Estimated by a model fitted to DFT

1. P6₃/mmc Co(0001)/Pnnm In₄Se₃(010) interface: estimated r2SCAN+rVV10 (remark: this method failed a lab check: work of separation) work of separation 0.87 J m-2
2. Pm-3m TmIn₃(111)/Fm-3m Cs₂TeBr₆(111) interface: estimated r2SCAN+rVV10 (remark: this method failed a lab check: work of separation) work of separation 0.74 J m-2